Estimates for ideal, clean interfaces

According to ML-predicted r2SCAN+rVV10, a Ce (111)/calcite-structured MgCO3 (10−14) stack (remark: this method failed a lab check: a work of adhesion's change between two substrates) has a work of separation of 0.82 J/m2.
At the ML-predicted r2SCAN+rVV10 level, Pnma PdSi(011) on P63/mmc Hf2S(0001) shows a work of separation of 4.13 J/m2.
According to ML-predicted r2SCAN+rVV10, a film of tetragonal NiF2 (100) on tetragonal CaO2 (001) has a work of separation of 0.6 J/m2.
According to ML-predicted r2SCAN+rVV10, a film of orthorhombic YGe (001) on L12 VRh3 (100) has a work of separation of 3.34 J/m2.
According to ML-predicted r2SCAN+rVV10, a film of cubic NbO (110) on cubic MgRh2O4 (100) (remark: this method failed a lab check: work of separation) has a work of separation of 4.82 J/m2.
According to ML-predicted r2SCAN+rVV10, a film of antifluorite Na2O (110) on rhombohedral NaInSe2 (10-14) has a work of separation of 0.82 J/m2.
At the ML-predicted r2SCAN+rVV10 level, a film of cubic ZrN (100) on cubic TmMg (110) shows a work of separation of 2.11 J/m2.
At the ML-predicted r2SCAN+rVV10 level, a Co (0001)/Sr-terminated orthorhombic perovskite-structured SrSnO3 (010) stack (remark: this method failed a lab check: a work of adhesion's change between two substrates) shows a work of separation of 1.1 J/m2.